# Properties predicted by machine learning for possibly hypothetical materials (not calculations)

Compound	Space group	Case	Functional	Remark	ε(0/−) − Ev [eV]
CoMoF5	P-1	F vacancy	ML-DD-RSH-CAM	further charges may be stable	4.65
Al4 C2 S1 Se1	I-4	Ga incorporated on the C sublattice	ML-DD-RSH-CAM	further charges may be stable	1.99
Ag2 F6 Hf1	P-62m	S incorporated on the F sublattice	ML-DD-RSH-CAM	further charges may be stable	4.14
MgGeP2	I-42d	Co on Mg's site	ML-HSE06	further charges may be stable	1.56
Ca1 Ge2 O7 Zr1	C2	Ge vacancy defect	ML-r²SCAN with HSE06 band edges	further charges may be stable	2.69
magnesium silicon nitride	Pna2_1	Al incorporated on the Si sublattice	ML-HSE06	further charges may be stable	0.63
RuGa3As2Te2	P-4m2	N on Te's site	ML-r²SCAN+rVV10 with HSE06 band edges	further charges may be stable	0.09
As2 Rb1	C2/m	C incorporated on the As sublattice	ML-HSE06	further charges may be stable	0.65
F1 Hf1 K1 Se2	P2_1/m	Hf vacancy defect	ML-r²SCAN with HSE06 band edges	further charges may be stable	1.01
alpha-CaCl2·4H2O	-	H self-interstitial	ML-HSE06	further charges may be stable	4.42
Be1 P2 Si1	I-42d	C incorporated on the P sublattice	ML-HSE06	further charges may be stable	0.08
lithium niobite (LiNbO2)	-	N incorporated on the O sublattice	ML-DD-RSH-CAM	further charges may be stable	0.19
barium disulfide	C2/c	As incorporated on the S sublattice	ML-DD-RSH-CAM	further charges may be stable	2.09
SnB4O7	Pmn21	C on O's site	ML-DD-RSH-CAM	further charges may be stable	1.72
Ag2 Cd1 Se3 Si1 Te1	Cm	Ti incorporated on the Si sublattice	ML-r²SCAN+rVV10 with HSE06 band edges	further charges may be stable	1.12
Ca4Sb2O	I4/mmm	Fe on Ca's site	ML-r²SCAN+rVV10 with HSE06 band edges	further charges may be stable	1.36